glassy aluminum lutetium silicon oxynitride (Al₀.₅₉Lu₀.₂₆Si₀.₁₅O₀.₇₀₇N₀.₅₇₉) | ML-r²SCAN (remark: a learned potential made the glass) | static dielectric constant 11.4
amorphous Co58Si24La18 oxide | ML-r²SCAN (remark: a learned potential made the glass) | static dielectric constant 13.1
amorphous Ga83Ca17 oxide | ML-r²SCAN (remark: a learned potential made the glass) | static dielectric constant 11.4
amorphous Al2O3–Bi2O3 (68 mol% Al2O3, 32 mol% Bi2O3) | ML-r²SCAN (remark: a learned potential made the glass) | static dielectric constant 13.8
amorphous Al0.46B0.27Mg0.14Si0.13O0.98N0.34 | ML-r²SCAN (remark: a learned potential made the glass) | static dielectric constant 7.5
amorphous (B2O3)0.541(In2O3)0.261(ZrO2)0.198 | ML-r²SCAN (remark: a learned potential made the glass) | static dielectric constant 9.3
amorphous Pb93Mg7 oxide | ML-r²SCAN (remark: a learned potential made the glass) | static dielectric constant 18.8
amorphous Si87N13 (2.503 g/cc) | ML-r²SCAN (remark: a learned potential made the glass) | static dielectric constant 17.4
amorphous (ZnO)0.56(WO3)0.3(MgO)0.14 | ML-r²SCAN (remark: a learned potential made the glass) | static dielectric constant 12.3
amorphous (SnO2)0.522(Ga2O3)0.242(ZnO)0.236 | ML-r²SCAN (remark: a learned potential made the glass) | static dielectric constant 13.5
amorphous Ge11As29Se60 (at.%) | ML-r²SCAN (remark: a learned potential made the glass) | static dielectric constant 9.8
amorphous Ge64Ni27Ba9 oxide | ML-r²SCAN (remark: a learned potential made the glass) | static dielectric constant 8.8
amorphous Sn61Zr39 oxynitride with 50% N | ML-r²SCAN (remark: a learned potential made the glass) | static dielectric constant 24.2
amorphous Hf16As30Se54 (at.%) | ML-r²SCAN (remark: a learned potential made the glass) | static dielectric constant 13.9
amorphous Al36Si22Te42 | ML-r²SCAN (remark: a learned potential made the glass) | static dielectric constant 13.1
amorphous Hf0.67La0.33O1.12N0.48 | ML-r²SCAN (remark: a learned potential made the glass) | static dielectric constant 23.6
amorphous In13Ge36Si13Te38 (at.%) | ML-r²SCAN (remark: a learned potential made the glass) | static dielectric constant 25.2
amorphous Ge6Se89S5 | ML-r²SCAN (remark: a learned potential made the glass) | static dielectric constant 7.8
amorphous La47Zr29P24 oxide | ML-r²SCAN (remark: a learned potential made the glass) | static dielectric constant 18.5
amorphous Ag70Zn19Ga11 oxide | ML-r²SCAN (remark: a learned potential made the glass) | static dielectric constant 16.0
amorphous Ge38P11Te23Se28 (at.%) | ML-r²SCAN (remark: a learned potential made the glass) | static dielectric constant 20.1
amorphous P0.79Ba0.21O1.56N0.42 | ML-r²SCAN (remark: a learned potential made the glass) | static dielectric constant 7.31
amorphous B2O3–Lu2O3 (86 mol% B2O3, 14 mol% Lu2O3) | ML-r²SCAN (remark: a learned potential made the glass) | static dielectric constant 5.27
amorphous S35Ge13Se52 | ML-r²SCAN (remark: a learned potential made the glass) | static dielectric constant 6.45